Formula  Symmetry  Theory  Remark  Estimated energy band gap [eV]
Tb2I2Cl  Pm  ML-DFT-HSE06  4f levels left out  0.73
Na3CrNiF8  I4/mmm  ML-DFT-HSE06  -  5.41
Cd3Se4Cl  C2  ML-HSEsol  -  1.40
Na2MgTe2  Ibam  ML-DFT-HSE06  -  3.00
FrTa(AsO4)2  C2/m  ML-DFT-HSE06  -  4.86
Li2SrCu2Pt2  I-4m2  ML-DFT-HSE06  -  0.00
Na2CeUN4  P3m1  ML-DFT-HSE06  -  2.50
BaZrN2  R-3m  ML-evGW0  -  0.92
Sr3Mg2Al2RhO10  P3  ML-DFT-HSE06  -  1.68
Sc3TeP2  P6_3/mmc  ML-DFT-HSE06  -  0.00
K2GaPbO3N  Pmn2_1  an ML model of an optimally tuned hybrid with spin-orbit coupling  -  2.55
Tl2Y2Te3Se  P3m1  ML-G0W0 with spin-orbit coupling  -  1.26